{"compound": "ordered GeSe0.875S0.125", "space_group": "P-1, triclinic", "system": "S self-interstitial, growth conditions most conducive to defect formation", "method": "ML-r2SCAN+rVV10 with HSE06 band edges", "remark": "further charges may be stable", "defect formation energy with EF halfway between the VBM and CBM [eV]": 1.75}
{"compound": "Y4C7", "space_group": "P21/c", "system": "B on C's site, in the growth that favours it most", "method": "ML-r2SCAN with HSE06 band edges", "remark": "further charges may be stable", "defect formation energy with EF halfway between the VBM and CBM [eV]": 0.87}
{"compound": "Bi4Hf3Ni4", "space_group": "I-42m, tetragonal", "system": "Al incorporated on the Hf sublattice", "method": "an ML model of the study of a defect (r2SCAN, against HSE06's band edges, with one trapped carrier's self-interaction removed)", "remark": "further charges may be stable", "defect formation energy at mid-gap under the most favorable growth conditions [eV]": 1.21}
{"compound": "SiO(SeO3)", "space_group": "R3", "system": "Cl on O's site, in the growth that favours it most", "method": "ML-r2SCAN with HSE06 band edges", "remark": "further charges may be stable", "defect formation energy with EF halfway between the VBM and CBM [eV]": 2.47}
{"compound": "barium fluoride (BaF2)", "space_group": "Fm-3m, cubic", "system": "vacant F site", "method": "an ML model of the study of a defect (r2SCAN, against HSE06's band edges)", "remark": "further charges may be stable", "defect formation energy at mid-gap under the most favorable growth conditions [eV]": -2.15}
{"compound": "ordered In0.75Al0.25P", "space_group": "I-42m, tetragonal", "system": "Mg incorporated on the Al sublattice", "method": "an ML model of the study of a defect (r2SCAN, against HSE06's band edges, with one trapped carrier's self-interaction removed)", "remark": "further charges may be stable", "defect formation energy at mid-gap under the most favorable growth conditions [eV]": 0.35}
{"compound": "AgAl3P2Te2", "space_group": "P-4m2, tetragonal", "system": "Sr incorporated on the Ag sublattice, growth conditions most conducive to defect formation", "method": "ML-r2SCAN+rVV10 with HSE06 band edges", "remark": "further charges may be stable", "defect formation energy with EF halfway between the VBM and CBM [eV]": 2.11}
{"compound": "MgNd2O6Si", "space_group": "P21/c, monoclinic", "system": "N incorporated on the O sublattice", "method": "an ML model of the study of a defect (r2SCAN, against HSE06's band edges)", "remark": "further charges may be stable", "defect formation energy at mid-gap under the most favorable growth conditions [eV]": 1.32}
{"compound": "Mg3Zn3Te3Se2O", "space_group": "P3m1", "system": "interstitial H", "method": "an ML model of the study of a defect (r2SCAN, against HSE06's band edges)", "remark": "further charges may be stable", "defect formation energy at mid-gap under the most favorable growth conditions [eV]": 1.22}
{"compound": "yttria (Y2O3)", "space_group": "C2/m, monoclinic", "system": "Zr incorporated on the Y sublattice, growth conditions most conducive to defect formation", "method": "ML-r2SCAN with HSE06 band edges", "remark": "further charges may be stable", "defect formation energy with EF halfway between the VBM and CBM [eV]": -1.26}
{"compound": "BaGeTeO6", "space_group": "P312", "system": "Sr on Ba's site, in the growth that favours it most", "method": "ML-r2SCAN with HSE06 band edges", "remark": "further charges may be stable", "defect formation energy with EF halfway between the VBM and CBM [eV]": 0.11}
{"compound": "molybdenum ditelluride (MoTe2)", "space_group": "P63/mmc, hexagonal", "system": "N incorporated on the Te sublattice, growth conditions most conducive to defect formation", "method": "ML-r2SCAN+rVV10 with HSE06 band edges", "remark": "further charges may be stable", "defect formation energy with EF halfway between the VBM and CBM [eV]": 1.46}
{"compound": "CsSmS2", "space_group": "P63/mmc", "system": "P on S's site", "method": "an ML model of the study of a defect (r2SCAN+rVV10, against HSE06's band edges)", "remark": "further charges may be stable", "defect formation energy at mid-gap under the most favorable growth conditions [eV]": 1.48}
{"compound": "barium aluminate (BaAl2O4)", "space_group": "P3, trigonal", "system": "Al self-interstitial, growth conditions most conducive to defect formation", "method": "ML-r2SCAN with HSE06 band edges", "remark": "further charges may be stable", "defect formation energy with EF halfway between the VBM and CBM [eV]": -0.73}
{"compound": "AsLiSe2", "space_group": "Cc, monoclinic", "system": "interstitial H, growth conditions most conducive to defect formation", "method": "ML-r2SCAN with HSE06 band edges", "remark": "further charges may be stable", "defect formation energy with EF halfway between the VBM and CBM [eV]": 1.06}
{"compound": "AlCa3S8ScSi", "space_group": "P21/m, monoclinic", "system": "Tb incorporated on the Ca sublattice, growth conditions most conducive to defect formation", "method": "ML-r2SCAN+rVV10 with HSE06 band edges", "remark": "further charges may be stable", "defect formation energy with EF halfway between the VBM and CBM [eV]": -0.07}